Formula  Space group  Theory  Transverse sound speed [km/s]
PbCr$_{3}$O$_{13}$P$_{3}$  #11  ML-r²SCAN+U  3.54
SnCuIr$_{2}$  #225  ML-DFT (r2SCAN)  2.12
Y2Ir2Ga  Immm  ML-DFT (r2SCAN)  2.05
Ag$_{2}$Zn$_{9}$Al$_{5}$Nb$_{4}$  #12  ML-DFT (r2SCAN)  3.19
HfIn2Ge  I4/mmm  ML-DFT (r2SCAN)  1.88
Ra2InO4  Fm-3m  ML-DFT (r2SCAN)  2.16
Pd$_{4}$SrRa$_{3}$F$_{16}$  #140  ML-DFT (r2SCAN)  1.66
Co$_{12}$Ga$_{3}$U$_{2}$La$_{9}$Ge$_{12}$S$_{12}$  #157  ML-DFT (r2SCAN)  2.79